At the ML-r2SCAN with HSE06 band edges level, the point defect V_{N} in CaCN2 (R-3m, no. 166) (remark: further charges may be stable) shows a (1+/0) charge transition level above the VBM of 3.85 eV.